Surrogate-model predictions

surrogate HSE run on 4H-SiC, nearest-neighbor Ba(C)–H(i) pair finished: association energy (isolated defects minus complex) for EF at the CBM = -0.03 eV
ML-predicted r²SCAN run on TiO2 (I4_1/amd), iron interstitial migration, anatase, doubly positive finished: migration barrier = 0.81 eV
surrogate HSE run on InGaZnO4 (P2/m), nearest-neighbor Ge(Ga)–Mn(i) pair, an ordered alloy finished: association energy (isolated defects minus complex) for Ge(Ga)^+ + Mn(i)^3+ -> (Ge(Ga)–Mn(i))^4+ = -1.15 eV
ML-estimated HSE run on GaN, nearest-neighbor S(N)–Be(i) pair (remark: shallow levels aren't counted) finished: charge-state transition level (+/3+) referenced to the VBM = 2.82 eV